Machine-learning estimates, not calculations

When P4/nmm LaOF(100) deposited on R3̄m Sr₂NI(0001) is calculated with surrogate r2SCAN+rVV10, the W_sep is 0.2 J/m2. When P6₃/mcm Sc₅Si₃(101̄0) deposited on Cmce P(010) is calculated with surrogate r2SCAN+rVV10 (remark: this method failed a lab check: work of separation), the W_sep is 2.1 J/m2. We ran surrogate r2SCAN+rVV10 on Cmcm SrSn(111) deposited on P3̄m1 ZrS₂(0001) (remark: this method failed a lab check: work of separation) and found that its W_sep is 1 J/m2. When Pm-3m Sc3InN(100) on F-43m GaN(110) is calculated with surrogate r2SCAN+rVV10 (remark: this method failed a lab check: work of separation), the W_sep is 2.9 J/m2.